Within ML-DFT-r2SCAN, triclinic Tl2AlLi3Na6Te9 in P1, No. 1 is found to have a modulus of elasticity in shear of 8 GPa.